Estimates, from a fitted model

Columns: ML-estimated second-order elastic constant C13 [gigapascals]; ML-estimated thermal expansion coefficient α [10⁻⁶/K]; ML-estimated volume per atom [Å³/atom]; ML-estimated bulk modulus [GPa]
As$_{0.98}$Pt$_{0.02}$ = 36 17 22.0 45.8
F = 2.7 44 15.15 4.01
GeB2Mo5 = 190 7.6 12.71 272
LuRhIn5 (P4/mmm) = 56 15 22.1 82
W5Ge3 = 160 8 15.02 261
RbP3 = 9 30 29.1 12.9
CeNd$_{2}$Si$_{5}$Rh$_{3}$ = 79 11 18.23 125
Zr$_{3}$AlAgTe$_{8}$ = 23 13 29.1 38.8
MgSn$_{2}$BF$_{9}$ = 16 21 14.54 24.3
CdBrF = 27 22 20.4 40.4
GaAsS4 = 22 12 23.6 22.2
Rb$_{3}$Tl$_{3}$Ag$_{9}$BTe$_{9}$ = 19 26 29.8 23.2
Al$_{0.39}$Y$_{0.61}$N = 100 7.7 13.33 151
Cu$_{0.97}$Mn$_{0.03}$F$_{2}$ = 71 13 11.59 77
Eu2OS2 = 34 13 20.2 85
CsNb$_{3}$NiI$_{3}$Cl$_{15}$ = 6.2 29 29.2 12.5
Ti$_{5}$GaSi$_{2}$ = 67 10 15.80 133
O0.01S0.99 = 9 33 25.9 9.1
Mg$_{0.05}$Er$_{0.95}$ = 25 12 30.1 45.8
CuYN4 = 53 13 12.67 82
Te$_{0.96}$O$_{0.04}$ = 23 26 33.3 20.0
Zn$_{0.08}$Pt$_{0.92}$Se$_{2}$ = 36 11 20.4 57
AgBiO$_{2}$ = 45 10 17.52 63
BaMg3F8 = 58 16 12.71 69